These calculated values have been blurred a little, so none is exact.

For the transition level above valence band (+1/-1) of F_C–Mg_Si in 4H-carborundum, approximate HSE06 yields about 1.9 eV.
The short answer is that the approximate HSE06 binding energy (positive if they attract) (Fermi level at mid-gap) for Ge_Ga–Nᵢ in hexagonal gallium mononitride is -0.59 eV.
With exchange and correlation described by approximate r2SCAN+rVV10 with HSE06 band edges, the hole barrier from the lower sheet into the upper for PtTeS on phosphorene (remark: unreliable, as it has next to no gap; this method failed a lab check: barrier for holes) is 0.7 eV.
The binding energy (positive if they attract) (Cu_Ga(-1) + Ga_As(-1) → Cu_Ga–Ga_As(-2)) that approximate HSE06 assigns to Cu on Ga's site next to Ga on As's site in zinc-blende GaAs (F-43m) (remark: Cu_Ga–Ga_As can rearrange into a lower defect) is 0.99 eV.
In approximate HSE06, the binding energy (positive if they attract) (between neutral defects) associated with Ca_Ga–Ge_Ga in β-gallium sesquioxide (C2/m, monoclinic) is about 3.55 eV.
The binding energy (positive if they attract) (between neutral defects) for N_O–N_O in α-tin(II) oxide (P4/nmm, tetragonal), according to approximate HSE06, is about -0.5 eV.
Estimated top of the highest hop in which the guest moves for vacancy-mediated Cd diffusion on the Ca sublattice in fluorite-type calcium difluoride (q=-2) (approximate HSE06): 1.55 eV.
The approximate r2SCAN+rVV10 with HSE06 band edges electron barrier for L12 HfIr₃(100) on a tetragonal BaTe₃(001) substrate (remark: this method failed a lab check: a barrier's change between two metals on one substrate) is about 0.11 eV.
Going by approximate r2SCAN+rVV10, the unrelaxed work of separation for monolayer HfSe₂ in contact with Pt₃Sn(111) should be about 0.77 J/m².
According to approximate r2SCAN, the segregation energy at the deepest site for Re solute in Pt at 500 K equals -0.9 eV.
The energy relative to the main interface site (in place of Ga, in the interior of Al0.25Ga0.75As) obtained with approximate r2SCAN for Fe_Al or Fe_Ga at the Al₀.₂₅Ga₀.₇₅As/GaAs(001) interface (1.56·10¹⁴ at./cm²) is 0.00 eV.
Density functional theory with approximate r2SCAN puts the segregation energy (from the interior of In0.5Ga0.5As) for Be_Ga or Be_In at the In₀.₅Ga₀.₅As/InP(001) interface (0.72·10¹⁴ at./cm²) at 0.0 eV.
With the approximate HSE06 functional, the segregation energy (from the interior of InP) for the In₀.₅Ga₀.₅As/InP(001) heterojunction with an interfacial F interstitial (1.43·10¹⁴ at./cm²) works out to about -0.21 eV.
Turning to H migration by the interstitial mechanism in BN (F-43m, zinc-blende, charge +1), the approximate HSE06 migration barrier (in all three dimensions) amounts to 0.64 eV.
